Compound, Functional, Remark, Result
amorphous Ge49Ga20S31, ML-DFT-HSE06, a learned potential made the glass, estimated gap without tail states 1.8 eV
amorphous Te22As11Se67, ML-r²SCAN+D3, a learned potential made the glass, estimated gap without tail states 1.3 eV
"amorphous Si–Al–La–O–N (27.2 at.% Si, 9.3 at.% Al, 2.3 at.% La, 39.8 at.% O and 21.4 at.% N)", ML-DFT-r2SCAN, a learned potential made the glass, estimated electronic band gap taking tail states into account 3.4 eV
"amorphous Si–Y–Ta–O (25 at.% Si, 7.5 at.% Y, 1.7 at.% Ta and 65.7 at.% O)", ML-DFT-HSE06, a learned potential made the glass, estimated electronic band gap taking tail states into account 5.7 eV
"amorphous Si–Al–Sr–O (25.1 at.% Si, 8.5 at.% Al, 1.8 at.% Sr and 64.7 at.% O)", ML-DFT-r2SCAN, a learned potential made the glass, estimated electronic band gap taking tail states into account 4.7 eV
amorphous Si72Sc28 oxynitride with 9% N, ML-DFT-HSE06, a learned potential made the glass, estimated electronic band gap taking tail states into account 4.8 eV
amorphous GeSiSe (atomic ratio Ge:Si:Se = 11:15:74), ML-r²SCAN+D3, a learned potential made the glass, estimated gap without tail states 1.9 eV
"amorphous Ge–Ta–O–N (32.6 at.% Ge, 4 at.% Ta, 40 at.% O and 23.5 at.% N)", ML-DFT-HSE06, a learned potential made the glass, estimated electronic band gap taking tail states into account 3.3 eV